Estimated by a model fitted to DFT

AlB2-type YSi2(10-10) covered by Co2B(110) was studied in ML-estimated r²SCAN+rVV10, where its work of separation per unit area equals 4.5 J/m^2.

Within ML-estimated r²SCAN+rVV10, AlTaO4(010) covered by Ru7B3(11-20) (remark: this method failed a lab check: work of separation) is found to have a work of separation per unit area of 1.8 J/m^2.

Zr2Ni(110) covered by ScB12(111) was studied in ML-estimated r²SCAN+rVV10, where its work of separation per unit area equals 6.9 J/m^2.

Within ML-estimated r²SCAN+rVV10, Cs2TeCl6(111) covered by CrBr3(0001) is found to have a work of separation per unit area of 0.2 J/m^2.